Estimates, from a fitted model

Columns: ML-estimated linear thermal expansion coefficient [10⁻⁶/K]; ML-estimated Young's modulus [gigapascals]; ML-estimated shear modulus μ [GPa]; ML-estimated formation enthalpy per atom [eV/atom]
BaKF2.8S0.015O0.085 = 26 47.4 18.8 -3.6
Br1 Nd1 O4 Sb2 = 14 88 35.3 -2.2
F1 O1 Pr1 [P4/nmm, #129] = 13 147 56 -4.2
Br3 K1 Sr1 = 34 22.3 8.9 -2.3